Surrogate-model predictions

| formula | symmetry | system | functional | result |
|---|---|---|---|---|
| monoclinic hafnium dioxide | P21/c, no. 14 | K-Nb pair (KHf–NbHf) | ML-predicted HSE06 | binding energy of the complex (K_Hf^{•} + Nb_Hf^{•} ⇌ (K_Hf-Nb_Hf)^{••}, energy cost of separating the pair) 0.07 eV |
| monoclinic ZrO2 | P21/c | Cl on O's site next to Fe on Zr's site | surrogate HSE06 | binding energy of the complex (neutral defects, energy cost of separating the pair) 4.59 eV |
| zinc-blende InP | F-43m | Hf on In's site next to N on P's site | ML-HSE06 | binding energy of the complex (Hf_In^{•} + N_P^{×} ⇌ (Hf_In-N_P)^{•}, energy cost of separating the pair) 0.05 eV |
| tetragonal strontium titanium oxide | - | Ag-Sc pair (AgSr–ScTi) | ML-HSE06 | binding energy of the complex (neutral defects, energy cost of separating the pair) 0.28 eV |
| α-aluminium oxide | R-3c, no. 167 | H-Li pair (H_i–Li_i) | ML-predicted HSE06 | binding energy of the complex (Fermi level in the middle of the gap, energy cost of separating the pair) -0.13 eV |
| cubic indium sesquioxide | - | Be-Li pair (BeIn–LiIn) | surrogate HSE06 | binding energy of the complex (Be_In^{•} + Li_In^{•} ⇌ (Be_In-Li_In)^{••}, energy cost of separating the pair) 0.95 eV |
| HfZrO4 | Pc | Mg on Zr's site next to N on O's site, an ordered alloy | surrogate HSE06 | binding energy of the complex (neutral defects, energy cost of separating the pair) 2.89 eV |
| zinc-blende SiGe | F-43m | N on Ge's site next to interstitial H, an ordered alloy | estimated HSE06 | binding energy of the complex (N_Ge^{•} + H_i′ ⇌ (N_Ge-H_i)^{×}, energy cost of separating the pair) 2.08 eV |